Neural-network predictions (not simulated directly)

| Compound | Symmetry | Theory | ion-clamped dielectric constant |
|---|---|---|---|
| Cd1 Mg2 S3 | Cc | ML-r²SCAN | 4.27 |